Estimates, from a fitted model

Columns: ML-estimated energy gap [electron volts]; ML-estimated enthalpy of formation ΔH_f [eV/at.]; ML-estimated thermal conductivity k [W/(m K)]; ML-estimated Debye temperature [K]; ML-estimated T_m [K]
HfS1.7Te0.3 = 1.10, -1.65, 3.50, 218, 1745
La2CoIr0.99Sb0.01O6 = 0.29, -2.48, 2.70, 322, 1789
Cd3AsS4Cl = 2.57, -0.65, 0.83, 214, 1029
(NCl4)2PdBr4 = 2.11, -0.12, 1.06, 132, 305
SrHgS4As = 2.62, -0.85, 0.71, 210, 1027
TiH13O2N5F2 = 4.41, -0.82, 1.84, 378, 441
HoSc0.44Cr0.56O3 = 3.21, -3.52, 2.86, 501, 2580
Ir5.9I0.1In32S21 = 1.47, -0.57, 1.64, 221, 1192
Ba0.03Ca0.97Mn2As2 = 1.10, -0.79, 5.4, 298, 1660
tetragonal Sr3LaCo2O8 (I4/mmm, tetragonal) = 0.92, -2.53, 2.11, 396, 1719
InGa3Sb4 = 0.51, -0.19, 8.3, 248, 891
Ge0.95Mg0.05Te = 0.72, -0.23, 1.46, 215, 854
LaPd3S2.68O1.32 = 0.85, -1.24, 3.14, 290, 1502
Ba3MgAs2O9 = 5.23, -2.69, 2.31, 379, 1677
Li2ZrSeO6 = 4.15, -2.22, 3.56, 585, 1393
ScCuTe2 = 0.54, -0.92, 1.97, 215, 1395